Calculated results with some random noise added

## zinc-blende GaAs, As_Ga-As_Ga complex
approximate HSE06 results
+3/+2 thermodynamic level (from VBM): 0.54 eV

## alpha-quartz SiO2 [P3221], nearest-neighbor pair of N at an O site and substitutional F on the O sublattice
approximate HSE06 results
remark: F_O–N_O(+1) has rearranged away from the named sites; F_O–N_O(0) has rearranged away from the named sites
position of the +1/0 level above the VBM: 0.64 eV

## HfZrO4 [Pc], Sr on the Hf sublattice as a nearest neighbour of the Y-on-Hf substitution, an ordered alloy
approximate HSE06 results
thermodynamic 0/-1 level above the valence band: 1.1 eV

## 4H-SiC [P63mc], Mg on Si's site next to vanadium (V, which isn't a vacancy) on Si's site
approximate HSE06 hybrid DFT results
remark: at or just beyond a band edge in HSE06
(2-/3-) thermodynamic transition level above the valence band edge: 2.97 eV